Machine-learning estimates, not calculations

Compound  Space group  Case  Theory  Remark  Result
GaN  P63mc  Te migration by the vacancy mechanism, wurtzite, on N's site, paired with a vacancy of N, charge +2  ML-predicted r2SCAN meta-GGA  -  migration barrier 4.22 eV
cadmium telluride (CdTe)  -  potassium interstitial defect adjacent to an iron interstitial defect  estimated HSE06 hybrid DFT  shallow levels aren't counted  (2+/3+) level relative to the valence band maximum 0.11 eV
GaP  F-43m  C migration by the interstitial mechanism, zinc-blende, charge -2  surrogate r2SCAN meta-GGA  -  migration barrier 1.14 eV
2H-tungsten disulfide  P6$_{3}$/mmc, No. 194  yttrium dopant on a tungsten site adjacent to a niobium dopant on a tungsten site  ML-predicted HSE06 hybrid DFT  -  E$_{b}$ (energy released on pairing) for p-type limit, E$_{F}$ = E$_{v}$ 0.3 eV